## Sr2GaAlSe5 (space group Cmc21), Sr on Al's site
ML-HSE06 results
remark: further charges may be stable
transition level above valence band (+1/0): 0.26 eV